ML-DFT (r2SCAN) predicts that La$_2$CuTe$_4$ [P2$_1$, no. 4] has a magnetic moment of 0.000 μB per atom.